A fitted model's guesses (not first-principles results)

ML-r²SCAN+rVV10 with HSE06 band edges predicts that Fm-3m LiCl(100) on Cmc21 BaMgF4(010), fit 2 has a conduction band lineup (film measured from the substrate) of 1.15 eV.